# Values estimated by a neural network for real and hypothetical materials

Compound, Space group, Method, Remark, Highest Γ-point phonon frequency [cm^-1]
HfSi (hafnium monosilicide), Fm-3m, ML-r²SCANh, without LO-TO splitting, 295
MoZn2MgO6, R3, ML-r2SCAN, without LO-TO splitting, 805
Cd9Cs8Te15, Cm, ML-r²SCAN+rVV10, without LO-TO splitting, 185
In3Si9B36C, R3m, ML-r2SCAN, without LO-TO splitting, 1079
Zn6MgSc, Amm2, ML-r2SCAN, without LO-TO splitting, 250
CrNbO4, C2/m, ML-r²SCAN+U, without LO-TO splitting, 894
CsH9C8N2, P4/ncc, ML-r²SCAN+rVV10, without LO-TO splitting, 3293
Ca2Zn2CN4, P6_3/mmc, ML-HSE06, without LO-TO splitting, 2324
MgGe3O6, P312, ML-r2SCAN, without LO-TO splitting, 805
LiPaO2(AsO4)·4H2O, P4/n, ML-r²SCAN+rVV10, without LO-TO splitting, 3717
BiSeI (bismuth selenoiodide), Pnma, ML-r²SCAN+rVV10, without LO-TO splitting, 188
NbHfP, Pnma, ML-r2SCAN, without LO-TO splitting, 379
VCsAs2, Pca2_1, ML-r²SCANh, without LO-TO splitting, 377
CdBa2O3, P-3m1, ML-r2SCAN, without LO-TO splitting, 441
Na4Bi2O9, P-3c1, ML-r²SCANh, without LO-TO splitting, 712
Cd6Mg2S5O3, R-3m, ML-r²SCAN+rVV10, without LO-TO splitting, 530
In5VTlUS9, P-1, ML-r2SCAN, without LO-TO splitting, 349
Ag6ZnSn2, C2/m, ML-r2SCAN, without LO-TO splitting, 171
Ca2TmSbSe6, P21/c, ML-r2SCAN, without LO-TO splitting, 247
Zn3TeSe2, Cc, ML-HSEsol, without LO-TO splitting, 222
MgTiGe4RuO13, P2_1/c, ML-HSE06, without LO-TO splitting, 907
Ti2IrO6, P42/mnm, ML-r²SCAN+rVV10, without LO-TO splitting, 791
V4Co3Ni2O12, Pm, ML-r2SCAN, without LO-TO splitting, 716
Na3CaFe2P3O12, P-1, ML-r²SCAN+U, without LO-TO splitting, 1130
Zn2As, I4/mmm, ML-r²SCAN+rVV10, without LO-TO splitting, 215
TaCu2AgTe2S2, C2, ML-r2SCAN, without LO-TO splitting, 393
NaHg2GaS4, I-42m, ML-r2SCAN, without LO-TO splitting, 336
C15H19CoO, P-1, ML-r2SCAN, without LO-TO splitting, 3130
LuScS3, Pnma, ML-r2SCAN, without LO-TO splitting, 366
SrNa2Br4, Pbam, ML-r²SCAN+U, without LO-TO splitting, 190
K12IBr3Cl2O3, I4mm, ML-r²SCANh, without LO-TO splitting, 342
Cd3In7AgPt7, P63/mmc, ML-r2SCAN, without LO-TO splitting, 188